Surrogate-model predictions

| formula | space group | system | functional | remark | result |
|---|---|---|---|---|---|
| silicon dioxide (SiO₂) | P3₂21 | migration of the As_{O}–V_{O} pair, α-quartz, q = -1 | ML-estimated HSE | - | migration barrier 4.89 eV |
| monoclinic zirconium oxide | P2₁/c | molybdenum–vacancy complex (Mo_{Zr}–V_{O}) | ML-estimated HSE | - | Eb (neutral defects, isolated defects minus complex) 0.82 eV |
| Cu2O | Pn-3m | Sn migration by the interstitial mechanism, cuprite, charge +4 | ML-HSE | - | migration barrier 1.11 eV |
| beta-Ga2O3 | C2/m | Mo on Ga's site next to Ti on Ga's site | surrogate HSE | - | Eb ((Mo_{Ga}-Ti_{Ga})²⁺ formed from Mo_{Ga}⁺ + Ti_{Ga}⁺, isolated defects minus complex) -0.32 eV |
| cubic yttrium(III) oxide | - | hafnium–lithium complex (Hf_{Y}–Li_{Y}) | estimated HSE | - | Eb (Fermi level in the middle of the gap, isolated defects minus complex) 0.71 eV |
| β-trisilicon tetranitride | P6₃/m | barium–carbon complex (Ba_{Si}–C_{Si}) | estimated HSE | shallow levels aren't counted | (2+/+) level relative to the valence band maximum 0.2 eV |
| monoclinic HfO2 | P21/c | S on O's site next to interstitial C | estimated HSE | - | Eb (neutral defects, isolated defects minus complex) 0.96 eV |
| α-Al2O3 | R-3c | F on O's site next to Ta on Al's site | ML-HSE | shallow levels aren't counted | (3+/2+) level relative to the valence band maximum 4.13 eV |
| wurtzite aluminium nitride | P6₃mc | sulfur–nickel complex (S_{N}–Niᵢ) | surrogate HSE | - | Eb ((S_{N}-Niᵢ)³⁺ formed from S_{N}⁺ + Niᵢ²⁺, isolated defects minus complex) -1.15 eV |
| 2H-molybdenum(IV) sulfide | P6₃/mmc | copper–sodium complex (Cu_{Mo}–Naᵢ) | surrogate HSE | - | Eb (neutral defects, isolated defects minus complex) 1.82 eV |
| 4H-carborundum | - | iodine–titanium complex (I_{C}–Ti_{Si}) | ML-estimated HSE | - | Eb ((I_{C}-Ti_{Si})²⁺ formed from I_{C}²⁺ + Ti_{Si}⁰, isolated defects minus complex) 1.46 eV |
| wurtzite gallium(III) nitride | P6₃mc | germanium–yttrium complex (Ge_{Ga}–Y_{Ga}) | ML-HSE | - | Eb ((Ge_{Ga}-Y_{Ga})⁺ formed from Ge_{Ga}⁺ + Y_{Ga}⁰, isolated defects minus complex) 0.06 eV |